This document contains no calculations or measurements, only machine-learned estimates of what each named method would give. Some random noise has been added.

The estimated r2SCAN+rVV10 result for the work of separation (relaxed, with the impurity staying on whichever surface gives the lower energy) of an overlayer of Cr(110) on N-ended TaN(112̄1) (ε-TaN structure) with Si at a coverage of 0.33 ML at the buried interface (remark: this method has passed no lab check, and failed one on pairs that react) is 2.4 J m-2.
We report the estimated r2SCAN+rVV10 relaxed separation work (lower of the values for leaving the impurity on the film or on the substrate) for a layer of RuAl(110) on a substrate of B-ended ZrB₂(0001) (aluminium diboride structure) with 1.0e15 B atoms per square centimetre sandwiched between them (remark: this method has passed no lab check, and failed one on pairs that react) as 4.01 J m-2.
Q: What is the estimated r2SCAN relaxed interfacial work of separation for the Pd(111)/Y₂SiO₅(001) (X2 oxyorthosilicate structure) interface with an amount of C equivalent to 0.13 ML (remark: not checked against measurements)? A: 1.0 J m-2.
For the relaxed interfacial work of separation of a layer of Pt(111) on a substrate of Ga₂O₃(100) (β-gallia structure) with N at an areal density of 5.7 nm^-2 sandwiched between them (remark: this method failed a lab check: a work of adhesion's change between two substrates), estimated r2SCAN+rVV10 yields 0.3 J m-2.
Estimated r2SCAN+rVV10 | a layer of Ni(001) on a substrate of TiN(001) (rock salt structure) with Mn impurities at 7.5e14 cm⁻² sandwiched between them (remark: this method has passed no lab check, and failed one on pairs that react) | relaxed film-substrate work of separation | about 3.3 J m-2
